Machine-learning estimates, not calculations

Pd diffusing interstitially in zircon-type HfSiO₄ (+4 charge state) was studied in ML-predicted DFT-r2SCAN, where its migration barrier equals 1.34 eV.
Vacancy-mediated W diffusion on the Ga sublattice in GaN (-2 charge state) was studied in ML-predicted DFT-HSE06, where its migration barrier equals 2.91 eV.